# Output of a DFT surrogate for materials that may not exist

With ML-r²SCAN+rVV10, we obtain for Y4Bi2Se [#122] a G-modulus of 32 GPa.

With an ML model of a dielectric-dependent hybrid with spin–orbit coupling, we obtain for Sr0.5Ca0.5HfO3/PbTiO3 on Sr0.5Pb0.5HfO3(001) (remark: this method failed a lab check) a CBO (PbTiO3 relative to Sr0.5Ca0.5HfO3) of -2.6 eV.

With an ML model of a dielectric-dependent hybrid with spin–orbit coupling, we obtain for the β-Al1.25In0.5Ga0.25O3/β-(AlxGa1−x)2O3 (x = 0.375) heterojunction, pseudomorphic on β-Al0.75In0.25GaO3(001) (remark: this method failed a lab check) a VBO (β-Al1.25In0.5Ga0.25O3 relative to β-Al0.75Ga1.25O3) of 0.0 eV.

Calculations on ScIr2/Si (001), with As segregation with ML-DFT-r2SCAN yield an interfacial energy per unit area (γ_int) of -0.3 J m⁻².

With ML-r²SCAN+rVV10, we obtain for aluminum gallium indium oxide glass (Ga/(Al+Ga+In) = 0.17, In/(Al+Ga+In) = 0.11) (remark: a learned potential made the glass) an elastic modulus of 146 GPa.

Calculations on the (01-11) MnVCoSe5 surface [#164] with an ML model of the study of adsorption in HSE06+D4 (starting from r²SCAN's structures) yield a HSE06-D4 Ead of H of -0.2 eV.

Calculations on Ca6Al4Si2Bi7 [#160] with ML-r²SCAN+rVV10 yield an unscreened plasma frequency of 1.9 eV.

Calculations on Hf0.44Ta0.22Al0.21Si0.13Ox glass with ML-r²SCAN+rVV10 (remark: a learned potential made the glass) yield an elastic modulus of 121 GPa.